{"compound": "Cl4 Fe3 O7 Sc2 Y1", "space_group": "Ibca", "system": "at 300 K", "method": "ML-r²SCAN+U", "lattice thermal conductivity without isotope scattering [W/(m K)]": 3.6}
{"compound": "Al4As2Se3", "space_group": "I41/amd", "method": "ML-r²SCAN+rVV10", "lattice contribution to the thermal conductivity at 300 K (directional average, single isotope per element, r2SCAN + BTE) [W/(m K)]": 9.2}
{"compound": "Cl4 Cs2 O2 Os1", "space_group": "I4/mmm", "system": "at 300 K", "method": "ML-r2SCAN", "lattice thermal conductivity without isotope scattering [W/(m K)]": 0.61}
{"compound": "Sr2SnO4", "space_group": "Pbam", "system": "temperature: 300", "method": "ML-r²SCAN+rVV10", "lattice contribution to the thermal conductivity at 300 K (directional average, single isotope per element, r2SCAN + BTE) [W/(m K)]": 9.1}
{"compound": "Mg1 O8 V4", "space_group": "Imm2", "system": "at 300 K", "method": "ML-r²SCAN+U", "lattice thermal conductivity without isotope scattering [W/(m K)]": 13.3}
{"compound": "Bi1 Ca1 O3", "space_group": "P21/c", "method": "ML-r2SCAN", "lattice contribution to the thermal conductivity at 300 K (directional average, single isotope per element, r2SCAN + BTE) [W/(m K)]": 1.88}
{"compound": "In2WO5(O2)", "space_group": "Pna21", "method": "ML-r2SCAN", "lattice contribution to the thermal conductivity at 300 K (directional average, single isotope per element, r2SCAN + BTE) [W/(m K)]": 2.68}
{"compound": "Ba2 Fe2 Nb1 O12 Sr2 V1", "space_group": "P-1", "system": "at 300 K", "method": "ML-r²SCAN+U", "lattice thermal conductivity without isotope scattering [W/(m K)]": 2.32}